Machine-learned estimates follow: all values approximate what the named method would give, and none is a calculation or measurement. Some random noise has been added.

What does estimated HSE06 give for the neutral-pair binding energy (positive when the pair is more stable than its separate neutral parts) of a defect pair in bulk 2H-WS2 with Pd occupying one W site next to Pd on the W sublattice? 1.09 eV.
The impurity-modified work of separation for N-ended tungsten carbide-type TaN(0001) coated with In(101), with a sheet density of 7.5e14 Cr atoms per cm² at the boundary (remark: this method has passed no lab check, and failed one on pairs that react), according to estimated r2SCAN+rVV10, is 2.7 J/m².
The short answer is that the estimated HSE06 pair binding energy for the nearest-neighbour configuration of Cu occupying one Ge site and Br on a host lattice site in Ge (remark: all defects neutral) is about 1.8 eV.
Going by estimated HSE06, the pair binding energy for the Ta-on-Ga substitution in the first coordination shell of one Nb atom in place of a host Ga atom in GaAs (F-43m) (remark: all defects neutral) should be 0.3 eV.
As for F at an interstitial site attached to a vacancy with two C on neighbouring lattice sites in germanium (remark: all defects neutral), the incremental interstitial binding energy with estimated HSE06 comes out at about 2.2 eV.
For the O monovacancy adjacent to substitutional W on the Be site in BeO (P63mc), the neutral-pair binding energy expected from estimated HSE06 is about 1.90 eV.
With the estimated HSE06 functional, the incremental binding energy (separate cluster and interstitial minus the combined complex, all neutral) for the defect in silicon made by adding Pt at an interstitial site to a cluster of four Se substituted next to a vacancy works out to 1.0 eV.
We report the estimated HSE06 binding energy (energy released when two neutral defects form a neutral pair) for a complex of substitutional Cl on the As site and Cd on the Al sublattice at nearest-neighbour separation in AlAs (F-43m) as about 2.76 eV.
Applied to the Mo interstitial as a nearest neighbour of a single B interstitial in cuprite Cu2O (remark: all defects neutral), estimated HSE06 gives the pairwise binding energy as about 2.38 eV.
The table lists the estimated HSE06 pair binding energy (neutral charge states, negative if unbound) for a complex of one B atom in an interstitial position and an extra Mn atom between lattice sites at nearest-neighbour separation in SnO2 as about -0.53 eV.
Estimated interfacial segregation energy for an interface between amorphous Ga2O3 and Si(001) containing an interstitial Cl atom (remark: an idealized interface; a learned potential made the glass) (estimated r2SCAN): -2.5 eV.
With estimated r2SCAN+rVV10, the separation energy per unit area (after relaxation, impurity kept on the side that minimizes the energy) for a film of CuZn(110) on WSi2(001) (molybdenum disilicide structure) with 11.4 atoms/nm² of O at the interface (remark: this method has passed no lab check, and failed one on pairs that react) is about 1.3 J/m2.
The estimated r2SCAN result for the relaxed film-substrate work of separation of the Bi(0001)/Al-ended V2AlC(0001) (211 MAX structure) junction incorporating 0.43 ML of N (remark: not checked against measurements) is 0.4 J/m².
At the estimated HSE06 level, the complex binding energy (sum of the two neutral formation energies minus that of the neutral pair) for the nearest-neighbour pair of the Be_Te substitutional defect and the N adatom in monolayer MoTe2 is about 3.04 eV.
The estimated r2SCAN functional places the minimum segregation energy (interface minus semiconductor interior, at the most favourable site) for the S_i defect sitting between the EuSi2 (ThSi2 type) film and the Si(110) surface (remark: an idealized interface) at about -4.4 eV.
When CuAu(101) on TaB(111) (CrB structure) with a sheet density of 7.4e14 F atoms per cm² trapped beneath the film (remark: this method has passed no lab check, and failed one on pairs that react) is treated with estimated r2SCAN+rVV10, the work of separation (relaxed, with the impurity staying on whichever surface gives the lower energy) is 1.0 J/m².
For reference, the estimated HSE06 pairwise binding energy for the first-neighbour pair formed by substitutional Na on the In site and a single Mo interstitial in zinc-blende InP (remark: all defects neutral) is 2.3 eV.
The short answer is that the estimated HSE06 defect binding energy (pair and separate parts all uncharged, positive means bound) for the Zn interstitial directly beside the Au interstitial in silicon is about 1.2 eV.
